Properties predicted by machine learning for materials that may not exist:

1. Zr3Si2O10 (P4/m): ML-r2SCAN meta-GGA static permittivity 16.1